Properties predicted by machine learning for real and hypothetical materials (not calculations)

ML-r2SCAN meta-GGA run on Cs3AsO4 [P6_3, hexagonal] finished: electronic permittivity by r2SCAN = 2.72
ML-r2SCAN and r2SCAN+rVV10 run on Nb3H26C18N2Cl17 [P-1, triclinic] finished: electronic permittivity = 3.10
ML-HSE06, on the structure from r2SCAN run on MgTiO3 [R3c, rhombohedral] finished: electronic permittivity = 4.38
ML-r2SCAN and r2SCAN+rVV10 run on Ga2BAsTe3 [Cm, monoclinic] finished: electronic permittivity = 10.9